These notes report only estimates from a machine-learned model of what the named methods would give, not calculations or measurements. Some random noise has been added.

In the surrogate r2SCAN description of a film of Ag(001) on PtCoO2(01-12) with O at an areal density of 3.5 nm^-2 at the interface (remark: not checked against measurements), the work of separation (relaxed, with the impurity staying on whichever surface gives the lower energy) is about 1.3 J/m².
At the surrogate HSE06 level, the complex binding energy (neutral defects, positive means attraction) for a pair made of a Pt-for-Si substitution and a Cu-for-Ge substitution in zinc-blende SiGe (an ordered alloy) is about 0.75 eV.
Modelling the (Si_O + Si_O) complex in anatase titanium dioxide with surrogate HSE06, one finds that the binding energy (positive if they attract) (between neutral defects) is -2.5 eV.
Estimated binding energy (positive if they attract) (between neutral defects) for As on Cu's site next to interstitial H in Cu2O (Pn-3m) (surrogate HSE06): 2.0 eV.
We consider the W(Ge)–Ga(Ge) pair in zinc-blende SiGe (ordered alloy), for which the surrogate HSE06 Eb (neutral defects, positive = bound) is 0.4 eV.
Note on Ru(0001) deposited over O at 0.40 monolayer coverage on tungsten carbide-type TaN(10-10) (remark: this method has passed no lab check, and failed one on pairs that react): relaxed work of separation (impurity left on the energetically preferred surface) with surrogate r2SCAN+rVV10 is 1.4 J/m².
Question: For the Ni(001)/LiTaO3(11-20) boundary decorated with a sheet density of 4.9e14 N atoms per cm² (remark: not checked against measurements), what is the relaxed interfacial work of separation in surrogate r2SCAN? Answer: 1.1 J/m².
We consider a defect pair of selenium on the silicon site and an aluminum interstitial in zinc-blende SiGe (chemically ordered alloy), for which the surrogate HSE06 binding energy (positive if they attract) (between neutral defects) is about 1.9 eV.
The short answer is that the surrogate r2SCAN+rVV10 work of separation (relaxed separated slabs minus the joined interface, per unit area, with the impurity on its preferred side) for BeO(11-20) covered first with 0.94 ML of P and then with Ta(110) (remark: this method failed a lab check: a work of adhesion's change between two substrates) is 0.3 J/m².
At the surrogate HSE06 level, the E_bind for neutral pair from neutral constituents (positive means attraction) for P on Ge's site next to Sr on Ge's site in diamond-cubic Ge (Fd-3m) is about 1.9 eV.
